Surrogate-model predictions for known or invented materials (not simulated directly):

Q: What does ML-r²SCAN give for a neutral Ge vacancy in GaAgGe in P63/mmc (Ge-rich)?
A: The E_form is 0.09 eV.

Task: estimate the ML-r²SCAN result for a neutral vacancy on the gadolinium sublattice (V(Gd)) in antiperovskite Gd3AlC (μ_Gd at the Gd-rich limit).
Answer: E_form 3.36 eV

Task: estimate the ML-r²SCAN result for a neutral vacancy on the gold sublattice (V(Au)) in CaCu4Au8 in No. 121 (μ_Au at the Au-rich limit).
Answer: E_form 0.69 eV

Task: estimate the ML-r²SCAN result for a neutral vacancy on the selenium sublattice (v(Se)) in LuScNb2V2Se8 in No. 5 (μ_Se at the Se-rich limit).
Answer: E_form 3.93 eV

Q: What does ML-r²SCAN give for a neutral vacancy on the magnesium sublattice (V(Mg)) in Mg2Sn2As3P in No. 5 (μ_Mg at the Mg-rich limit)?
A: The E_form is 3.92 eV.

Task: estimate the ML-r²SCAN result for a neutral Se vacancy in Hg2In2Se3 in R-3m (Se-rich).
Answer: E_form 1.53 eV

Task: estimate the ML-r²SCAN result for a neutral N vacancy in Zn16GaTl15N32 in P1 (N-rich).
Answer: E_form -0.60 eV

Q: What does ML-r²SCAN give for a neutral vacancy on the hafnium sublattice (V(Hf)) in Hf2Fe5B4 in No. 69 (μ_Hf at the Hf-rich limit)?
A: The E_form is 4.26 eV.

Task: estimate the ML-r²SCAN result for a neutral vacancy on the oxygen sublattice (V(O)) in GaFeO3 in No. 155 (μ_O at the O-rich limit).
Answer: E_form 4.38 eV

Q: What does ML-r²SCAN give for a neutral Li vacancy in PdLi in Pm-3m (Li-rich)?
A: The E_form is 1.79 eV.

Q: What does ML-r²SCAN give for a neutral vacancy on the rhodium sublattice (V(Rh)) in Mn2NiRh5 in No. 55 (μ_Rh at the Rh-rich limit)?
A: The E_form is 1.82 eV.

Q: What does ML-r²SCAN give for a neutral vacancy on the nitrogen sublattice (V(N)) in Ti36N19 in No. 8 (μ_N at the N-rich limit)?
A: The E_form is 3.68 eV.